Estimated by a model fitted to DFT

## alpha-Al2O3 in No. 167, nearest-neighbor Ti_Al–Ag_Al pair
ML-predicted HSE06 results
remark: shallow levels aren't counted
(0/-1) thermodynamic transition level above the valence band edge: 1.71 eV

## HfO2 in No. 29, nearest-neighbor Ta_Hf–Be_Hf pair
ML-HSE06 results
remark: shallow levels aren't counted
(+1/0) thermodynamic transition level above the valence band edge: 1.26 eV